ML-r²SCAN predicts that the a-SiO2/a-HfO2 interface with Ac–Zr oxide interlayer (cation ratio 75:25) (remark: a learned potential made the glass; this method failed a lab check; the HfO2 is largely crystalline) has a threshold voltage shift ΔV_th of -0.507 V.
ML-r²SCAN predicts that the a-SiO2/a-HfO2 interface with Nb–Ti oxide interlayer (cation ratio 75:25) (remark: a learned potential made the glass; this method failed a lab check; the HfO2 is largely crystalline) has a threshold voltage shift ΔV_th of -0.198 V.
ML-r²SCAN gives amorphous SiO2/HfO2 with an oxide layer of Ta (remark: a learned potential made the glass; this method failed a lab check; the HfO2 is largely crystalline) a threshold voltage shift ΔV_th of -0.220 V.
ML-r²SCAN gives the a-SiO2/tellurium oxide/a-HfO2 heterostructure (remark: a learned potential made the glass; this method failed a lab check; the HfO2 is largely crystalline) a threshold voltage shift ΔV_th of -0.913 V.
ML-r²SCAN predicts that the a-SiO2/a-HfO2 interface with B–Gd oxide interlayer (cation ratio 75:25) (remark: a learned potential made the glass; this method failed a lab check; the HfO2 is largely crystalline) has a threshold voltage shift ΔV_th of -0.263 V.
ML-r²SCAN predicts that (Mg,Ra)O_x-inserted amorphous SiO2/HfO2 at a cation dose of 3.6×10¹⁴ cm⁻² (50% Mg, 50% Ra) (remark: a learned potential made the glass; this method failed a lab check; the HfO2 is largely crystalline) has a threshold voltage shift ΔV_th of -0.795 V.
ML-r²SCAN predicts that the a-SiO2/a-HfO2 interface with Dy–Te oxide interlayer (cation ratio 75:25) (remark: a learned potential made the glass; this method failed a lab check; the HfO2 is largely crystalline) has a threshold voltage shift ΔV_th of -0.418 V.
ML-r²SCAN gives the a-SiO2/a-HfO2 interface with Lu–Y oxide interlayer (cation ratio 75:25) (remark: a learned potential made the glass; this method failed a lab check; the HfO2 is largely crystalline) a threshold voltage shift ΔV_th of -0.270 V.